Estimates for ideal, clean interfaces

ML-estimated r2SCAN+rVV10 predicts that Im-3m Fe(110) on C2/m Ni3Sn4(001) has a work of separation of 3.26 J/m².
ML-estimated r2SCAN+rVV10 predicts that the tetragonal KAgO(101)/columbite-type MgNb$_{2}$O$_{6}$(100) interface has a work of separation of 1.27 J/m².
ML-estimated r2SCAN+rVV10 predicts that the orthorhombic Ru$_{4}$Si$_{3}$(001)/monoclinic Y$_{2}$MoO$_{6}$(010) interface (remark: this method failed a lab check: work of separation) has a work of separation of 1.73 J/m².
ML-estimated r2SCAN+rVV10 gives the rhombohedral Ga$_{2}$O$_{3}$(0001)/cubic GeTe(111) interface a work of separation of 0.74 J/m².
ML-estimated r2SCAN+rVV10 predicts that the FeB-type TiB(001)/hexagonal Cd(0001) interface has a work of separation of 2.11 J/m².
ML-estimated r2SCAN+rVV10 gives BaSnF6(10-10) on CaWO4(001) a work of separation of 0.52 J/m².
ML-estimated r2SCAN+rVV10 gives the cubic Nb$_{3}$Al$_{2}$C(100)/cubic LaPb$_{3}$(100) interface a work of separation of 2.43 J/m².
ML-estimated r2SCAN+rVV10 predicts that P42/nmc Nb4O5(100) on P-6m2 GaSe(0001) (remark: this method failed a lab check: work of separation) has a work of separation of 0.72 J/m².
ML-estimated r2SCAN+rVV10 gives the cubic LiBr(110)/orthorhombic Pb$_{3}$O$_{4}$(100) interface a work of separation of 0.57 J/m².
ML-estimated r2SCAN+rVV10 gives the rhombohedral Bi$_{3}$Se$_{4}$(0001)/body-centered cubic Nb(100) interface a work of separation of 3.38 J/m².
ML-estimated r2SCAN+rVV10 gives the delafossite PtCoO$_{2}$(0001)/tetragonal TaAs(001) interface a work of separation of 6.95 J/m².
ML-estimated r2SCAN+rVV10 gives the tetragonal CuAu(001)/rhombohedral RbTmS$_{2}$(10$\bar{1}$4) interface (remark: this method failed a lab check: work of separation) a work of separation of 1.41 J/m².